| crystal | space group | system | functional | remark | result |
|---|---|---|---|---|---|
| InGaP2 (110)–TiSb2 interface | - | - | ML-r²SCAN | - | interfacial energy 0.81 J m-2 |
| amorphous Ta71Ba25Hf4 oxide | - | - | ML-r2SCAN with HSE06's shift | a learned potential made the glass; this method failed a lab check | predicted Tauc-plot optical bandgap 4.88 eV |
| PtPbSb | P2/m | (101) surface | ML-r²SCAN | - | electron work function 4.25 eV |
| a-Hf19.1Nb9.7Ta2.5O68.7 | - | - | ML-r²SCAN | a learned potential made the glass | static relative permittivity 20.0 |
| In0.0625Al0.4375Ga0.5N/InN, coherently strained to (10−10)-oriented GaN | - | - | ML-HSE06 + SOC | this method failed a lab check | barrier height for holes going from In0.0625Al0.4375Ga0.5N to InN -0.94 eV |
| DyCu2In | Fm-3m | - | ML-r²SCAN | - | ωp 5.06 eV |
| TiPt12In3 | P4/mmm | - | ML-r²SCAN | - | modulus of rigidity (G) 78 GPa |
| Hf2TeS6 | C2/m | - | ML-r2SCAN and r2SCAN+rVV10 | - | εs 40.0 |
| Ti2Ga on InAs(110) | - | - | ML-r2SCAN with HSE06 band edges | this method failed a lab check | Schottky barrier Φn -0.53 eV |
| La0.5Bi0.5Al0.75Sc0.25O3/K0.5Ag0.5Ta0.75Sb0.25O3, coherently strained to (001)-oriented SrTiO3 | - | - | an ML model of a dielectric-dependent hybrid + SOC | this method failed a lab check | barrier height for holes going from La0.5Bi0.5Al0.75Sc0.25O3 to K0.5Ag0.5Ta0.75Sb0.25O3 0.39 eV |
| Ti6CuAl5 | Cmmm | - | ML-r²SCAN | - | E_f -0.38 eV/atom |
| CaNi2As2 | I4/mmm | neutral As vacancy, As-rich | ML-r²SCAN | - | formation energy E_f 2.20 eV |